According to ML-r²SCAN, Sr2Al4GaGePt2 (I4mm, tetragonal) has a plasma frequency of 4.31 eV.
According to ML-r²SCAN, Hf2CTe (P63/mmc) has a plasma energy in r2SCAN of 3.49 eV.